ML-HSE06 + SOC gives the AlxGa1−xP (x = 0.8125)/MgS heterojunction on a (110) Al0.5Ga0.5P substrate (remark: this method failed a lab check) a barrier height for holes going from Al0.8125Ga0.1875P to MgS of 1.79 eV.
ML-HSE06 + SOC gives the In0.1875Al0.125Ga0.6875As0.625P0.375/AlxGa1−xAs (x = 0.1875) heterojunction on a (001) In0.8125Ga0.1875P substrate (remark: this method failed a lab check) a barrier height for holes going from In0.1875Al0.125Ga0.6875As0.625P0.375 to Al0.1875Ga0.8125As of -0.10 eV.
ML-HSE06 + SOC predicts that the AlxGa1−xSb (x = 0.0625)/ZnxCd1−xSe (x = 0.1875) heterojunction on a (001) InAs substrate (remark: this method failed a lab check) has a barrier height for holes going from Al0.0625Ga0.9375Sb to Zn0.1875Cd0.8125Se of 1.42 eV.
ML-HSE06 + SOC predicts that AlAs0.375Sb0.625/In0.375Al0.625As0.875Sb0.125 on In0.125Al0.875As(001) (remark: this method failed a lab check) has a barrier height for holes going from AlAs0.375Sb0.625 to In0.375Al0.625As0.875Sb0.125 of 0.31 eV.
ML-HSE06 + SOC predicts that the InAs/AlAs1−xPx (x = 0.0625) heterojunction on a (001) GaAs substrate (remark: this method failed a lab check) has a barrier height for holes going from InAs to AlAs0.9375P0.0625 of 0.91 eV.
ML-HSE06 + SOC gives the HgxCd1−xSe (x = 0.5625)/AlAs heterojunction on a (110) GaAs substrate (remark: this method failed a lab check) a barrier height for holes going from Hg0.5625Cd0.4375Se to AlAs of 0.39 eV.
ML-HSE06 + SOC gives Hg0.125Zn0.4375Cd0.4375S0.4375Te0.5625/In0.125Ga0.875Sb on ZnTe(001) (remark: this method failed a lab check) a barrier height for holes going from Hg0.125Zn0.4375Cd0.4375S0.4375Te0.5625 to In0.125Ga0.875Sb of -0.99 eV.
ML-HSE06 + SOC predicts that the AlAs1−xSbx (x = 0.6875)/In0.3125Al0.6875As0.625P0.375 heterojunction on a (110) Al0.75Ga0.25Sb substrate (remark: this method failed a lab check) has a barrier height for holes going from AlAs0.3125Sb0.6875 to In0.3125Al0.6875As0.625P0.375 of 0.28 eV.
ML-HSE06 + SOC gives the AlAs1−xSbx (x = 0.125)/Cd0.4375Mg0.5625S0.4375Se0.5625 heterojunction on a (001) InP substrate (remark: this method failed a lab check) a barrier height for holes going from AlAs0.875Sb0.125 to Cd0.4375Mg0.5625S0.4375Se0.5625 of 1.46 eV.
ML-HSE06 + SOC predicts that the InxGa1−xSb (x = 0.3125)/AlAs1−xSbx (x = 0.75) heterojunction on a (001) InP substrate (remark: this method failed a lab check) has a barrier height for holes going from In0.3125Ga0.6875Sb to AlAs0.25Sb0.75 of 0.78 eV.
ML-HSE06 + SOC predicts that the Al0.875Ga0.125As0.875P0.125/AlAs heterojunction on a (110) InP substrate (remark: this method failed a lab check) has a barrier height for holes going from Al0.875Ga0.125As0.875P0.125 to AlAs of 0.05 eV.
ML-HSE06 + SOC predicts that the GaAs/AlAs1−xSbx (x = 0.75) heterojunction on a (001) InP substrate (remark: this method failed a lab check) has a barrier height for holes going from GaAs to AlAs0.25Sb0.75 of -0.06 eV.
ML-HSE06 + SOC predicts that the Ge/Si1−xGex (x = 0.03125) heterojunction on a (001) Si0.5Ge0.5 substrate (remark: this method failed a lab check) has a barrier height for holes going from Ge to Si0.96875Ge0.03125 of 0.78 eV.
ML-HSE06 + SOC predicts that Si/Si0.5Ge0.46875Sn0.03125 on Ge(110) (remark: this method failed a lab check) has a barrier height for holes going from Si to Si0.5Ge0.46875Sn0.03125 of -0.27 eV.
ML-HSE06 + SOC gives the AlAs1−xSbx (x = 0.5)/In0.1875Al0.0625Ga0.75As0.125Sb0.875 heterojunction on a (001) InP substrate (remark: this method failed a lab check) a barrier height for holes going from AlAs0.5Sb0.5 to In0.1875Al0.0625Ga0.75As0.125Sb0.875 of -0.89 eV.
ML-HSE06 + SOC predicts that the InxGa1−xAs (x = 0.3125)/InxAl1−xAs (x = 0.3125) heterojunction on a (001) GaAs substrate (remark: this method failed a lab check) has a barrier height for holes going from In0.3125Ga0.6875As to In0.3125Al0.6875As of 0.36 eV.
ML-HSE06 + SOC gives the Al0.9375Ga0.0625As0.5625P0.4375/In0.25Al0.75As0.8125P0.1875 heterojunction on a (001) GaP substrate (remark: this method failed a lab check) a barrier height for holes going from Al0.9375Ga0.0625As0.5625P0.4375 to In0.25Al0.75As0.8125P0.1875 of -0.39 eV.
ML-HSE06 + SOC predicts that the Al0.6875Ga0.3125As0.5P0.5/Al0.25Ga0.75As0.5625P0.4375 heterojunction on a (001) GaAs substrate (remark: this method failed a lab check) has a barrier height for holes going from Al0.6875Ga0.3125As0.5P0.5 to Al0.25Ga0.75As0.5625P0.4375 of -0.28 eV.
ML-HSE06 + SOC predicts that InAs0.3125P0.6875/Al0.375Ga0.625Sb on GaAs0.5Sb0.5(001) (remark: this method failed a lab check) has a barrier height for holes going from InAs0.3125P0.6875 to Al0.375Ga0.625Sb of -0.93 eV.
ML-HSE06 + SOC gives the Hg0.6875Mg0.3125Se0.1875Te0.8125/CdxMg1−xTe (x = 0.1875) heterojunction on a (001) MgTe substrate (remark: this method failed a lab check) a barrier height for holes going from Hg0.6875Mg0.3125Se0.1875Te0.8125 to Cd0.1875Mg0.8125Te of 0.63 eV.
ML-HSE06 + SOC predicts that the CdS1−xSex (x = 0.6875)/In0.25Al0.4375Ga0.3125Sb heterojunction on a (110) GaSb substrate (remark: this method failed a lab check) has a barrier height for holes going from CdS0.3125Se0.6875 to In0.25Al0.4375Ga0.3125Sb of -1.57 eV.
ML-HSE06 + SOC gives the InAs1−xPx (x = 0.6875)/Cd0.1875Mg0.8125S0.125Se0.875 heterojunction on a (001) InP substrate (remark: this method failed a lab check) a barrier height for holes going from InAs0.3125P0.6875 to Cd0.1875Mg0.8125S0.125Se0.875 of 1.35 eV.
ML-HSE06 + SOC predicts that Si0.625Ge0.34375Sn0.03125/Si0.96875Ge0.03125 on Si0.375Ge0.625(001) (remark: this method failed a lab check) has a barrier height for holes going from Si0.625Ge0.34375Sn0.03125 to Si0.96875Ge0.03125 of 0.17 eV.
ML-HSE06 + SOC gives the GaAs1−xPx (x = 0.375)/InxAl1−xP (x = 0.0625) heterojunction on a (001) In0.375Ga0.625As substrate (remark: this method failed a lab check) a barrier height for holes going from GaAs0.625P0.375 to In0.0625Al0.9375P of 0.71 eV.